Surrogate-model predictions

Formula & Theory & Remark & Result \\
\hline
Ni(110)/CuAl$_{2}$(101) junction & estimated r2SCAN+rVV10 & - & separation work 4.08 J/m2 \\
Zr$_{3}$Al$_{3}$C$_{5}$(0001)/Bi$_{2}$GeTe$_{4}$(0001) junction & estimated r2SCAN+rVV10 & this method failed a lab check: work of separation & separation work 1.33 J/m2 \\
Pm-3m NdZn(111) on P63/mmc La(0001) & estimated r2SCAN+rVV10 & - & separation work 2.07 J/m2 \\
Ca$_{2}$Si(011)/Dy$_{2}$O$_{3}$(110) junction & estimated r2SCAN+rVV10 & - & separation work 1.37 J/m2 \\
Pt(111)/Ta$_{2}$B(101) (CuAl2 structure) & estimated r2SCAN+rVV10 & this method has passed no lab check, and failed one on pairs that react & ideal work of separation (W$_{sep}$) 5.4 J/m2 \\
Cmcm Fe3Al2Si4(010) on Pm-3m Ni3Si(110) & estimated r2SCAN+rVV10 & - & separation work 4.91 J/m2 \\
NaBr(110)/GaAs(110) junction & estimated r2SCAN+rVV10 & - & separation work 0.6 J/m2 \\
CrB$_{4}$(101)/Cu$_{3}$Au(100) junction & estimated r2SCAN+rVV10 & - & separation work 3.79 J/m2 \\
Ag(100)/Re(10-10) junction & estimated r2SCAN+rVV10 & - & separation work 3.32 J/m2 \\
Ta$_{5}$B$_{6}$(010)/Ag(100) junction & estimated r2SCAN+rVV10 & - & separation work 2.85 J/m2 \\
LaRh$_{2}$(111)/LaZn(111) junction & estimated r2SCAN+rVV10 & - & separation work 3.05 J/m2 \\
Hf$_{5}$Ge$_{3}$(10-10)/Ni$_{3}$S$_{2}$(01-12) junction & estimated r2SCAN+rVV10 & - & separation work 3.88 J/m2 \\
Mo$_{2}$N(001)/TlInTe$_{2}$(110) junction & estimated r2SCAN+rVV10 & this method failed a lab check: work of separation & separation work 1.72 J/m2 \\
P4/nmm HfSiS(001) on I41/a HfGeO4(001) & estimated r2SCAN+rVV10 & this method failed a lab check: work of separation & separation work 1.34 J/m2 \\
Co$_{2}$FeAl(110)/SrBi$_{2}$Ta$_{2}$O$_{9}$(100) junction & estimated r2SCAN+rVV10 & this method failed a lab check: work of separation & separation work 1.85 J/m2 \\
P63/mmc Cd(10-10) on I41/amd Mo2N(100) & estimated r2SCAN+rVV10 & - & separation work 2.1 J/m2 \\
NiWO$_{4}$(120)/BaPdS$_{2}$(010) junction & estimated r2SCAN+rVV10 & - & separation work 0.92 J/m2 \\
YIr$_{2}$(111)/Si(100) junction & estimated r2SCAN+rVV10 & this method failed a lab check: work of separation & separation work 3.98 J/m2 \\
KNO$_{3}$(11-20)/CuGaSe$_{2}$(101) junction & estimated r2SCAN+rVV10 & - & separation work 0.39 J/m2 \\
cubic TaN(100)/Ti(0001) junction & estimated r2SCAN+rVV10 & - & separation work 4 J/m2 \\
Im-3m W(110) on C2/m Ni3Sn4(20-1) & estimated r2SCAN+rVV10 & - & separation work 3.39 J/m2 \\
ZnGeO$_{3}$(0001)/NaF(100) junction & estimated r2SCAN+rVV10 & - & separation work 0.64 J/m2 \\
CaF$_{2}$(110)/SnS(100) junction & estimated r2SCAN+rVV10 & - & separation work 0.4 J/m2 \\
PtTe(0001)/KInTe$_{2}$(110) junction & estimated r2SCAN+rVV10 & this method failed a lab check: work of separation & separation work 0.34 J/m2 \\
Ba(110)/B-ended ReB$_{2}$(0001) (rhenium diboride structure) & estimated r2SCAN+rVV10 & this method has passed no lab check, and failed one on pairs that react & ideal work of separation (W$_{sep}$) 2.35 J/m2 \\
I4/mmm Pt2Si(100) on P63/mmc Tc(0001) & estimated r2SCAN+rVV10 & - & separation work 4.11 J/m2 \\
Pm-3m NiAl(110) on P42/mnm MoO2(100) & estimated r2SCAN+rVV10 & - & separation work 1.42 J/m2 \\
C2/c LuNbO4(22-1) on P-3m1 Ho2O2Se(0001) & estimated r2SCAN+rVV10 & - & separation work 1.66 J/m2 \\
Sr$_{2}$TiO$_{4}$(001)/CuPN$_{2}$(101) junction & estimated r2SCAN+rVV10 & - & separation work 1.48 J/m2 \\
Pd$_{2}$Ge(10-10)/LaVO$_{4}$(010) junction & estimated r2SCAN+rVV10 & this method failed a lab check: work of separation & separation work 0.7 J/m2 \\
HfO$_{2}$(010) (Pbca)/Cs$_{2}$ZrCl$_{6}$(100) junction & estimated r2SCAN+rVV10 & - & separation work 0.31 J/m2 \\
AlP(110)/PdF$_{4}$(100) junction & estimated r2SCAN+rVV10 & - & separation work 4.08 J/m2 \\